Machine-learning estimates, not calculations

ML-estimated r²SCAN+rVV10 gives the Pm-3m YPd3(111)/Fm-3m Cu(111) interface an ideal work of separation (W_sep) of 3.1 J m⁻². ML-estimated r²SCAN+rVV10 predicts that Pd(111) on YVO4(110) (zircon structure) (remark: this method failed a lab check: a work of adhesion's change between two substrates) has a separation work of 0.89 J m⁻². ML-estimated r²SCAN+rVV10 gives the P213 PdGa(110)/Pm-3n Mo3Ga(100) interface an ideal work of separation (W_sep) of 3.74 J m⁻². ML-estimated r²SCAN+rVV10 predicts that Pt(001) on LiF(110) (rock salt structure) (remark: this method failed a lab check: a work of adhesion's change between two substrates) has a separation work of 0.6 J m⁻². ML-estimated r²SCAN+rVV10 gives the Pna21 LiB3O5(100)/Pnma GdAlO3(100) interface an ideal work of separation (W_sep) of 2.16 J m⁻². ML-estimated r²SCAN+rVV10 gives the Im-3m Ta(110)/R-3m Bi2Te2S(0001) interface (remark: this method failed a lab check: work of separation) an ideal work of separation (W_sep) of 2.22 J m⁻². ML-estimated r²SCAN+rVV10 gives P63/mmc Hf(0001) on P4/nmm Bi2OS2(001) (remark: this method failed a lab check: work of separation) an ideal work of separation (W_sep) of 3.17 J m⁻². ML-estimated r²SCAN+rVV10 gives the Fddd TiSi2(001)/Fm-3m ThN(111) interface an ideal work of separation (W_sep) of 3.03 J m⁻². ML-estimated r²SCAN+rVV10 predicts that the P6/mmm LaGa2(0001)/P4/mmm NbIr(101) interface has an ideal work of separation (W_sep) of 3.25 J m⁻². ML-estimated r²SCAN+rVV10 predicts that P6/mmm ThNi2(10-10) on P63/mmc MoTe2(0001) (remark: this method failed a lab check: work of separation) has an ideal work of separation (W_sep) of 1.41 J m⁻². ML-estimated r²SCAN+rVV10 gives the P63/mmc PtSn(10-11)/P4/nmm NdOCl(001) interface (remark: this method failed a lab check: work of separation) an ideal work of separation (W_sep) of 0.47 J m⁻². ML-estimated r²SCAN+rVV10 predicts that the R-3m Y2C(0001)/Pnma BaBr2(001) interface (remark: this method failed a lab check: work of separation) has an ideal work of separation (W_sep) of 0.85 J m⁻². ML-estimated r²SCAN+rVV10 predicts that the C2/c Y2MoO6(010)/R-3m SrCN2(01-12) interface has an ideal work of separation (W_sep) of 1.11 J m⁻². ML-estimated r²SCAN+rVV10 gives the Fm-3m Cu(110)/R-3m YOF(0001) interface (remark: this method failed a lab check: work of separation) an ideal work of separation (W_sep) of 0.53 J m⁻². ML-estimated r²SCAN+rVV10 predicts that the I4/mcm Ta2Si(101)/P-3m1 CaZn2As2(10-11) interface (remark: this method failed a lab check: work of separation) has an ideal work of separation (W_sep) of 1.97 J m⁻². ML-estimated r²SCAN+rVV10 gives P4/mbm Hf3Si2(110) on I23 Bi12SiO20(110) (remark: this method failed a lab check: work of separation) an ideal work of separation (W_sep) of 3.64 J m⁻². ML-estimated r²SCAN+rVV10 gives the Cmce CoGe2(110)/R3m NiS(02-21) interface an ideal work of separation (W_sep) of 2.16 J m⁻². ML-estimated r²SCAN+rVV10 predicts that the P63/mmc VP(10-10)/Fd-3m LuIr2(110) interface has an ideal work of separation (W_sep) of 3.4 J m⁻². ML-estimated r²SCAN+rVV10 gives the Pnma PdGe(101)/F-43m CuI(110) interface (remark: this method failed a lab check: work of separation) an ideal work of separation (W_sep) of 0.92 J m⁻². ML-estimated r²SCAN+rVV10 predicts that Ibam SiSe2(010) on Pm-3m KMgF3(110) has an ideal work of separation (W_sep) of 0.19 J m⁻². ML-estimated r²SCAN+rVV10 gives the Pnnm FeP2(010)/P3121 AlPO4(0001) interface an ideal work of separation (W_sep) of 1.32 J m⁻². ML-estimated r²SCAN+rVV10 predicts that the Fm-3m Au(111)/R-3m NaErS2(0001) interface (remark: this method failed a lab check: work of separation) has an ideal work of separation (W_sep) of 0.45 J m⁻². ML-estimated r²SCAN+rVV10 gives the P63/m Nb3Se4(11-20)/Fm-3m Ir2P(111) interface an ideal work of separation (W_sep) of 1.5 J m⁻². ML-estimated r²SCAN+rVV10 predicts that the Fm-3m Ni(110)/R-3 CaPtF6(11-20) interface (remark: this method failed a lab check: work of separation) has an ideal work of separation (W_sep) of 1.71 J m⁻². ML-estimated r²SCAN+rVV10 predicts that the P42/mnm RuO2(100)/Pm-3m KMgF3(110) interface (remark: this method failed a lab check: work of separation) has an ideal work of separation (W_sep) of 1.37 J m⁻². ML-estimated r²SCAN+rVV10 predicts that Sc(0001) on a TaN(001) (rock salt structure) substrate (remark: this method has passed no lab check, and failed one on pairs that react) has a separation work of 3.17 J m⁻². ML-estimated r²SCAN+rVV10 gives the P63mc CuI(10-10)/P63/mmc InSe(0001) interface an ideal work of separation (W_sep) of 0.17 J m⁻². ML-estimated r²SCAN+rVV10 predicts that the Pnnm NiSb2(010)/Pm-3m KZnF3(100) interface (remark: this method failed a lab check: work of separation) has an ideal work of separation (W_sep) of 0.43 J m⁻². ML-estimated r²SCAN+rVV10 gives the Im-3m Ta(100)/Fm-3m Al(110) interface an ideal work of separation (W_sep) of 3.87 J m⁻². ML-estimated r²SCAN+rVV10 predicts that Pm-3m Ti3AlC(110) on Pm-3m NdZn(110) has an ideal work of separation (W_sep) of 2.96 J m⁻². ML-estimated r²SCAN+rVV10 predicts that Cd(0001) on Nb2C(01−12) (anti-CdI2 structure) (remark: this method has passed no lab check, and failed one on pairs that react) has a separation work of 2.44 J m⁻². ML-estimated r²SCAN+rVV10 gives the Pbam Ru5Si3(010)/Fm-3m Co2FeGa(111) interface an ideal work of separation (W_sep) of 4.78 J m⁻².